All results below come from a machine-learned surrogate that estimates what the named method would give; none is a calculation or measurement. Some random noise has been added.

This section concerns an extra Cl atom between lattice sites placed at the TiB2 (AlB2 type)-on-Si(111) interface (remark: an idealized interface), whose solute segregation energy (energy with the dopant at its preferred interface site less that with it in the semiconductor) in estimated r2SCAN is about -1.60 eV.
In the estimated r2SCAN description of O at an interstitial site at the SiGe(110) face beneath a layer of TaSi2 (remark: an idealized interface), the interface segregation energy (referenced to the dopant inside the semiconductor, negative if the best interface site attracts it) is -0.63 eV.
For YCu5 on Si(110) with N on the Si sublattice at the interface (remark: an idealized interface), the interfacial segregation energy (energy at the preferred interface site, taking the semiconductor interior as zero) expected from estimated r2SCAN is -3.6 eV.
Turning to B on the Si sublattice at the interface that SiGe(001) forms with Re (remark: an idealized interface), the estimated r2SCAN interfacial segregation energy amounts to -1.5 eV.
The short answer is that the estimated r2SCAN bulk-to-interface segregation energy for interstitial Mn at the interface of Si(001) with an overlayer of RuZn3 (remark: an idealized interface) is -2.6 eV.
As for Ta2Si on Si(001) with substitutional N at the interface (remark: an idealized interface), the segregation energy (dopant energy at the best interface site minus that inside the semiconductor) with estimated r2SCAN comes out at -1.83 eV.
We consider the PtGe2/Ge(111) heterointerface hosting an interstitial S atom (remark: an idealized interface), for which the estimated r2SCAN segregation energy (best interface site versus semiconductor bulk, negative values favour pile-up) is about -1.68 eV.
When Fe at an interstitial site placed at the ScPt-on-Si(111) interface (remark: an idealized interface) is treated with estimated r2SCAN, the segregation energy per atom (most stable interface position minus a position inside the semiconductor) is -1.38 eV.
Evaluating the segregation energy for Se at a site normally held by Si at the interface of Si(001) with an overlayer of Ca (remark: an idealized interface) with estimated r2SCAN gives about -4.7 eV.
As for interstitial Ag sitting between the Sc5Pb3 film and the Ge(001) surface (remark: an idealized interface), the bulk-to-interface transfer energy (dopant energy at the best interface site minus that in the semiconductor) with estimated r2SCAN comes out at -2.14 eV.
Checked the estimated r2SCAN interface segregation energy for substitutional Bi on the Si site at the Ti2Pd/Si(110) interface (remark: an idealized interface) and got -1.79 eV.
For an interstitial Cl atom at an interface site in the NbB/Si(001) stack (remark: an idealized interface), estimated r2SCAN gives the segregation energy per atom (most stable interface position minus a position inside the semiconductor) as -2.88 eV.
For the segregation energy (final minus initial energy as the dopant leaves the semiconductor interior for the best interface site) of B occupying one Si site at the interface of Ni3B on Si(110) (remark: an idealized interface), estimated r2SCAN yields -0.5 eV.
The estimated r2SCAN number for the bulk-to-interface segregation energy of Cl at an interstitial site at the interface that Ge(110) forms with Co (remark: an idealized interface) is about -2.6 eV.
For an interstitial Pd atom at the buried interface of YGe-covered Si(110) (remark: an idealized interface), estimated r2SCAN gives the interface segregation energy (referenced to the dopant inside the semiconductor, negative if the best interface site attracts it) as about -2.73 eV.
